a-Hf-Ge-Ti-Zr-O (cation ratio Hf:Ge:Ti:Zr = 41:33:17:9)
functional: ML-r²SCAN with HSE06's shift
remark: a learned potential made the glass; this method failed a lab check
real part of the refractive index at 633 nm: 2.016

IrPTe (space group #61), O incorporated on the P sublattice
functional: ML-r²SCAN with HSE06 band edges
remark: further charges may be stable
acceptor level (0/-) below E_c: 0.31 eV